Learned estimates of DFT results for real and hypothetical materials.

Calculations on Fe in Al at 650 K with ML-DFT (r2SCAN) yield a free energy of grain boundary segregation of -0.35 eV.

Calculations on the InAs (100)/VNi₃ interface with ML-r²SCAN with HSE06 band edges (remark: this method failed a lab check) yield an n-SBH of -0.33 eV.

With ML-HSE06+SOC, we obtain for the CdMgSe (Cd content 31.25%)/Al₀.₅₆₂₅Ga₀.₄₃₇₅As₀.₄₃₇₅Sb₀.₅₆₂₅ heterojunction on InP(110) (remark: this method failed a lab check) a valence band lineup (Cd₀.₃₁₂₅Mg₀.₆₈₇₅Se measured from Al₀.₅₆₂₅Ga₀.₄₃₇₅As₀.₄₃₇₅Sb₀.₅₆₂₅) of -1.79 eV.

With ML-r²SCAN+rVV10 with HSE06 band edges, we obtain for Cu₂ZnSiS₄ (110) [Pmn2₁] grown on Al₂O₃ (0001) [R-3c], fit 2 a valence band lineup (Cu₂ZnSiS₄ measured from Al₂O₃) of 2.38 eV.

Calculations on hexagonal CaPt₃In₂ (space group P6/mmm) with ML-DFT (r2SCAN) yield a plasma frequency ωp of 5.49 eV.

Calculations on orthorhombic YbMg₃ (space group Immm) with ML-DFT (r2SCAN) (remark: without LO-TO splitting) yield a maximum zone-center phonon frequency (no LO-TO splitting) of 256 1/cm.

With ML-HSE06 with spin-orbit coupling, we obtain for monoclinic HgBiSn (space group C2/m) a predicted Eg of 0.00 eV.

Calculations on orthorhombic SeO₂(110) (space group Pmc2₁) (from the bulk band edges) with ML-DFT (r2SCAN) yield a VBM depth below vacuum of 7.76 eV.

Calculations on the diamond (100)/YH₂ interface with ML-r²SCAN with HSE06 band edges (remark: this method failed a lab check) yield an n-SBH of 4.33 eV.

Calculations on amorphous Se₀.₇₁Ge₀.₁₉Al₀.₁ with ML-r²SCAN+D3 (remark: a learned potential made the glass) yield a predicted E_gap (excl. tail states) of 1.73 eV.

With ML-hybrid DFT (HSE06), we obtain for Ba vacancy in TlBa2F5 (space group Cm) (remark: further charges may be stable) a (+/0) donor level above the valence band of 0.67 eV.

With ML-r²SCAN+rVV10 with HSE06 band edges, we obtain for N on Se's site in HgB4Sb4Se (space group R3m) (in the growth that favours it most) (remark: further charges may be stable) an energy of defect formation with the Fermi level at the gap centre of 2.96 eV.

Calculations on triclinic Sc₂Mn₆B₄Pt₂O₁₉ (space group P-1) with ML-DFT (r2SCAN) yield an effective mass (holes) of 8.3 mₑ.

Calculations on monoclinic MgPt₉Se₅S₆(210) (space group Pm) (from the bulk band edges) with ML-hybrid DFT (HSE06) yield a VBM depth below vacuum of 5.88 eV.

Calculations on triclinic Ag₄SbTeAuS₇ (space group P-1) with ML-DFT (r2SCAN) (remark: without LO-TO splitting) yield a maximum zone-center phonon frequency (no LO-TO splitting) of 361 1/cm.

Calculations on Cu4Rh6Sb11Te9 (space group P1) with ML-r²SCAN+rVV10 yield a formation enthalpy of -0.35 eV per atom.

Calculations on largely disordered ZrNi on an a-ZrO₂ substrate with ML-DFT (r2SCAN) (remark: a learned potential made the glass) yield an unrelaxed Wad of 4.28 J/m².

With an ML model of the study of adsorption in HSE06 (starting from r²SCAN's structures), we obtain for the (110) surface of Fe5Pt4 (space group I4/mmm) an O adsorption energy (HSE06) of -0.08 eV.

With ML-r²SCAN+rVV10, we obtain for monoclinic PrAsS₃(101) (space group P2₁/c) a surface energy γ of 0.50 J/m².

Calculations on amorphous Ti₀.₅₆N₀.₃₃Mo₀.₁₁ with ML-DFT (r2SCAN) (remark: a learned potential made the glass) yield a density ρ of 5.53 g cm⁻³.

Calculations on monoclinic ZrIBr₂(11-2) (space group C2) with ML-r²SCAN+rVV10 yield a VBM depth below vacuum of 4.67 eV.

With ML-r²SCAN with HSE06 band edges, we obtain for the diamond (100)/MgAu interface (remark: this method failed a lab check) an n-SBH of 4.56 eV.

Calculations on tetragonal Ti₂Ni₂AlBi (space group I-42d) with ML-r²SCAN+rVV10 yield a B0 of 132 GPa.

Calculations on gold incorporated on the tin sublattice in tetragonal MgCdSn₂As₄ (space group I-4) (in the growth limit that most favours this defect) with ML-r²SCAN+rVV10 with HSE06 band edges (remark: further charges may be stable) yield an energy of defect formation with the Fermi level at the gap centre of 2.15 eV.